Machine-learning estimates, not calculations

{"compound": "bixbyite indium sesquioxide", "space_group": "Ia3̄, cubic", "system": "Re-Cu pair (Re(In)–Cuᵢ)", "method": "surrogate HSE06", "pairing energy ((Re(In)-Cuᵢ)••• from Re(In)•• + Cuᵢ•, positive means attraction) [eV]": -0.38}